Machine-learning estimates, not calculations

Formula  Method  Remark  Result
ZrPtGe (100)/NdSF (001) interface  ML-r²SCAN+rVV10  this method failed a lab check: work of separation  work of separation (WoS) 2.2 J/m^2
SrCN2 (01-12)/CdP2 (100) interface  ML-r²SCAN+rVV10  -  work of separation (WoS) 0.8 J/m^2
Cu6Sn5 (100)/tetragonal HfO2 (100) interface  ML-r²SCAN+rVV10  this method failed a lab check: work of separation  work of separation (WoS) 0.9 J/m^2
I4/mmm WSi2(110) on Cmcm CaAg(111)  ML-r²SCAN+rVV10  -  work of separation (WoS) 2.1 J/m^2
W5Si3 (101)/Fe3Al2Si4 (010) interface  ML-r²SCAN+rVV10  -  work of separation (WoS) 3.8 J/m^2
Ti (10-10)/MgH2 (110) interface  ML-r²SCAN+rVV10  this method failed a lab check: work of separation  work of separation (WoS) 2.5 J/m^2
TiGa3 (112)/YSi (001) interface  ML-r²SCAN+rVV10  -  work of separation (WoS) 2.1 J/m^2
MgAu (110)/Er (0001) interface  ML-r²SCAN+rVV10  -  work of separation (WoS) 2.4 J/m^2
Co2Si (100)/NaAlF4 (010) interface  ML-r²SCAN+rVV10  this method failed a lab check: work of separation  work of separation (WoS) 0.6 J/m^2
Ta2AlC (0001)/TbHg (111) interface  ML-r²SCAN+rVV10  -  work of separation (WoS) 3.3 J/m^2
Pm-3m ScRh3(111) on R-3m Sr3V2O8(0001)  ML-r²SCAN+rVV10  this method failed a lab check: work of separation  work of separation (WoS) 1.3 J/m^2
Pd (111)/YB4 (100) interface  ML-r²SCAN+rVV10  -  work of separation (WoS) 3.6 J/m^2
Pb2OClF (010)/SrS2 (112) interface  ML-r²SCAN+rVV10  -  work of separation (WoS) 0.6 J/m^2
P4/mbm Nb3B2(111) on P42/mnm MgSb2O6(101)  ML-r²SCAN+rVV10  this method failed a lab check: work of separation  work of separation (WoS) 3.5 J/m^2
Fm-3m LuS(100) on Fd-3m La2Sn2O7(100)  ML-r²SCAN+rVV10  this method failed a lab check: work of separation  work of separation (WoS) 3.6 J/m^2
Zr (10-11)/SrGa4 (112) interface  ML-r²SCAN+rVV10  -  work of separation (WoS) 2.5 J/m^2
P6/mmm YB2(10-10) on P63mc GaN(0001)A  ML-r²SCAN+rVV10  this method failed a lab check: work of separation  work of separation (WoS) 4.1 J/m^2
Ta2B (211)/ErSb (100) interface  ML-r²SCAN+rVV10  -  work of separation (WoS) 2.4 J/m^2
TaB2 (10-11)/SrBi2O4 (100) interface  ML-r²SCAN+rVV10  this method failed a lab check: work of separation  work of separation (WoS) 0.7 J/m^2
NiSi (011)/LaZn (110) interface  ML-r²SCAN+rVV10  -  work of separation (WoS) 3.1 J/m^2
PrCd (110)/Pt (111) interface  ML-r²SCAN+rVV10  -  work of separation (WoS) 4 J/m^2
VN (100)/LaRh2 (100) interface  ML-r²SCAN+rVV10  -  work of separation (WoS) 2.4 J/m^2
Fm-3m Ir2P(111) on Pnma Pt2Ge3(001)  ML-r²SCAN+rVV10  -  work of separation (WoS) 2.7 J/m^2
Ni3S2 (10-11)/PtSi (100) interface  ML-r²SCAN+rVV10  -  work of separation (WoS) 1.6 J/m^2
Fm-3m Ir(111) on P63/mmc SrCuAs(0001)  ML-r²SCAN+rVV10  this method failed a lab check: work of separation  work of separation (WoS) 1.6 J/m^2
NbIr3 (100)/Al (100) interface  ML-r²SCAN+rVV10  -  work of separation (WoS) 6.4 J/m^2
ScB2 (10-11)/ScPt (110) interface  ML-r²SCAN+rVV10  -  work of separation (WoS) 3.3 J/m^2
Al-terminated Ti2AlN (0001) (211 MAX type)/Mo (110) interface  ML-r²SCAN+rVV10  this method has passed no lab check, and failed one on pairs that react  interfacial cleavage energy 4.6 J/m^2
RuAl2 (001)/CdAs2 (100) interface  ML-r²SCAN+rVV10  -  work of separation (WoS) 1.7 J/m^2
Fm-3m TaC(100) on Im-3m W(111)  ML-r²SCAN+rVV10  -  work of separation (WoS) 3.6 J/m^2
P63/mmc Pt2B(0001) on Fd-3m Si(111)  ML-r²SCAN+rVV10  this method failed a lab check: work of separation  work of separation (WoS) 3.5 J/m^2
Pm-3n Nb3Pt(111) on I4/mmm TiAl3(001)  ML-r²SCAN+rVV10  -  work of separation (WoS) 3.7 J/m^2